Calculated results with some random noise added

wurtzite GaN, F_N substitution beside aluminum in place of one gallium atom by approximate HSE06 => binding energy, neutral complex from neutral partners 0.45 eV
monoclinic HfO2, 1NN complex of the Mg_Hf substitutional defect with the F_i defect by approximate HSE06 (remark: Mg_Hf–F_i(-1) can rearrange into a lower defect; Mg_Hf–F_i can rearrange into a lower defect; the host may rearrange around F_i(0); F_i can rearrange into a lower defect) => binding energy of the neutral pair 0.26 eV